Surrogate-model predictions

When P63/m Nb3S4(10-10) on I-42d CuAlSe2(110) is calculated with ML-estimated r²SCAN+rVV10 (remark: this method failed a lab check: work of separation), the W$_{sep}$ is 0.92 J/m².
When the Sb$_2$Te(0001)/TaB$_2$(10$\bar{1}$2) interface is calculated with ML-estimated r²SCAN+rVV10, the W$_{sep}$ is 1.51 J/m².
When the MoN(11$\bar{2}$0)/CaPdF$_6$(01$\bar{1}$2) interface is calculated with ML-estimated r²SCAN+rVV10 (remark: this method failed a lab check: work of separation), the W$_{sep}$ is 3.57 J/m².
We ran ML-estimated r²SCAN+rVV10 on P63/mmc Ti2GaN(0001) on Fd-3m TiW(110) [bcc (110)] and found that its W$_{sep}$ is 4.83 J/m².
When Fm-3m Ca(100) on P-3m1 La2O3(0001) is calculated with ML-estimated r²SCAN+rVV10 (remark: this method failed a lab check: work of separation), the W$_{sep}$ is 1 J/m².
We ran ML-estimated r²SCAN+rVV10 on the HfW$_2$(110)/CrSi$_2$(10$\bar{1}$0) interface (remark: this method failed a lab check: work of separation) and found that its W$_{sep}$ is 5.7 J/m².
When the InN(0001)A/CrI$_3$(0001) interface is calculated with ML-estimated r²SCAN+rVV10, the W$_{sep}$ is 0.36 J/m².
We ran ML-estimated r²SCAN+rVV10 on the TaSb$_2$(001)/NbGa$_3$(101) interface and found that its W$_{sep}$ is 2.65 J/m².